Surrogate-model predictions

ordered Hf0.5Zr0.5O2 [Pc], Sr_Hf–Li_Hf center, alloy with ordered site occupancy
functional: surrogate HSE06
binding energy of the complex ((Li_Hf–Sr_Hf)^5- from Li_Hf^3- + Sr_Hf^2-, positive if bound): -0.64 eV

YOF [R-3m], Mn migration by the interstitial mechanism, rhombohedral, charge +1
functional: surrogate r2SCAN
migration barrier: 1.82 eV

4H-SiC [P63mc], Bi on Si's site next to Ti on Si's site
functional: estimated HSE06
remark: shallow levels aren't counted
trap depth Ec − Et (1+/1-): 0.81 eV

rhombohedral LaAlO3 [R-3c], In on La's site next to interstitial Na
functional: ML-predicted HSE06
binding energy of the complex (Fermi energy at the valence band edge, positive if bound): 0.23 eV

monoclinic ZrO2 [P2_1/c], H_i–Si_Zr center
functional: surrogate HSE06
binding energy of the complex (neutral defects, positive if bound): 1.09 eV

Sc2O3 [Ia-3], C migration by the vacancy mechanism, bixbyite, on O's site, paired with a vacancy of O, charge -2
functional: ML-estimated r2SCAN
migration barrier: 2.96 eV

Si, interstitial Au (Au_i) diffusion, net charge 0
functional: ML-predicted HSE06
migration barrier: 0.34 eV

Pt, interstitial He (He_i) diffusion
functional: surrogate r2SCAN
migration barrier: 0.56 eV

baddeleyite-type HfO2, Fe_i–F_i center
functional: surrogate HSE06
remark: shallow levels aren't counted
trap level Et − Ev (0/1-): 3.86 eV

2H-MoS2 [P63/mmc], W on Mo's site next to Zn on Mo's site
functional: surrogate HSE06
remark: shallow levels aren't counted
trap level Et − Ev (1-/2-): 0.66 eV

zircon-type HfSiO4, Ti_Hf–C_O center
functional: ML-predicted HSE06
remark: shallow levels aren't counted
trap depth Ec − Et (1-/2-): 3.28 eV

2H-WSe2, H_i–Al_W center
functional: ML-predicted HSE06
remark: shallow levels aren't counted
trap level Et − Ev (0/1-): 0.16 eV

BN [F-43m], Sb on B's site next to Sn on B's site
functional: estimated HSE06
remark: shallow levels aren't counted
trap level Et − Ev (3+/1+): 2.96 eV

TaN [P-6m2], vacancy-mediated Al diffusion on the N sublattice, WC-type
functional: ML-r2SCAN
migration barrier: 5.01 eV

ZnS [F-43m], vacancy-mediated N diffusion on the S sublattice, zinc-blende, singly positive
functional: surrogate r2SCAN
migration barrier: 1.99 eV

α-quartz SiO2 [P3_221], Se_O–P_Si center
functional: surrogate HSE06
binding energy of the complex (neutral defects, positive if bound): 0.81 eV

BeO [P63mc], In migration by the interstitial mechanism, wurtzite, charge +3
functional: ML-HSE06
migration barrier: 1.71 eV

Ge, Pd_Ge–P_Ge center
functional: surrogate HSE06
binding energy of the complex ((P_Ge–Pd_Ge)^0 from P_Ge^1+ + Pd_Ge^1-, positive if bound): 0.61 eV

InGaZnO4 [P2/m], S_O–N_O center, alloy with ordered site occupancy
functional: ML-estimated HSE06
binding energy of the complex ((N_O–S_O)^1- from N_O^1- + S_O^0, positive if bound): 0.06 eV

rutile GeO2, Si_Ge–Al_Ge center
functional: ML-HSE06
remark: shallow levels aren't counted
trap level Et − Ev (0/1-): 0.38 eV

cassiterite (SnO2), Cu_i–Cd_Sn center
functional: ML-estimated HSE06
binding energy of the complex (Fermi energy at the valence band edge, positive if bound): 0.87 eV

β-Si3N4 [P6_3/m], Sr_Si–Sr_Si center
functional: ML-estimated HSE06
remark: shallow levels aren't counted
trap level Et − Ev (2-/3-): 2.84 eV

GaN, defect pair of vanadium in an interstitial position and In at the Ga position
functional: surrogate HSE06
binding energy of the complex ((In_Ga–vanadium_i)^0 from In_Ga^0 + vanadium_i^0, positive if bound): 0.18 eV

AlN, Va_N–Cd_Al center
functional: surrogate HSE06
binding energy of the complex (Fermi energy at mid-gap, positive if bound): 1.9 eV